Estimated by a model fitted to DFT

formula, functional, remark, W_sep [J m-2]
I41/amd HfSiO4(110) on P-31m BaSb2O6(11-20), estimated r²SCAN+rVV10, -, 1.59
SmSF(001) on top of InGaSb2(001) [zincblende (100)], estimated r²SCAN+rVV10, -, 0.44
Co2Si(101) on top of hexagonal Co(0001), estimated r²SCAN+rVV10, -, 4.51
P42/mnm TaO2(101) on P63/mmc Be(10-10), estimated r²SCAN+rVV10, -, 2.23
BaAgSb(0001) on top of SnO2(101), estimated r²SCAN+rVV10, -, 1.07
Fd-3m LuRh2(100) on Pm-3m Ni3Si(100), estimated r²SCAN+rVV10, -, 3.86
Os(10-11) on top of Cu(110), estimated r²SCAN+rVV10, -, 4.14
CuInS2(110) on top of AlAs(100), estimated r²SCAN+rVV10, -, 1.2
SrHfO3(010) on top of AlInAs2(112) [zincblende (110)], estimated r²SCAN+rVV10, -, 1.03
VIr3(100) on top of ScPt(110), estimated r²SCAN+rVV10, -, 4.38
BaNb4O6(001) on top of BaS(100), estimated r²SCAN+rVV10, this method failed a lab check: work of separation, 0.67
I-42d MgGeAs2(110) on Pnma BaCu2Se2(100), estimated r²SCAN+rVV10, -, 1.16
trigonal La2O3(0001) on top of HgF2(111), estimated r²SCAN+rVV10, -, 1.51
V5Si3(110) on top of RbHgF3(110), estimated r²SCAN+rVV10, this method failed a lab check: work of separation, 3.23
CrB(010) on top of TbZn(110), estimated r²SCAN+rVV10, -, 3.86
ScTe(10-10) on top of BaS3(100), estimated r²SCAN+rVV10, this method failed a lab check: work of separation, 1.02
Sc3InN(100) on top of MoC(10-10), estimated r²SCAN+rVV10, -, 4.04
Ba5Ta4O15(0001) on top of Li2O(111), estimated r²SCAN+rVV10, -, 0.71
Pt2Ge3(100) on top of LaOF(101), estimated r²SCAN+rVV10, this method failed a lab check: work of separation, 0.79
P63/mmc Ti(0001) on Pnma Ir3Si4(100), estimated r²SCAN+rVV10, -, 4.45
WB(001) on top of Sr3Ti2O7(001), estimated r²SCAN+rVV10, this method failed a lab check: work of separation, 1.1
I41/amd ScVO4(110) on Pmc21 ScAlN2(100) [wurtzite (11-20)], estimated r²SCAN+rVV10, -, 1.32
P63/mmc Zr2InN(0001) on Fdd2 Y3Ge5(001), estimated r²SCAN+rVV10, -, 3.61
BaMg2Sb2(10-11) on top of Li3Sb(100), estimated r²SCAN+rVV10, -, 0.95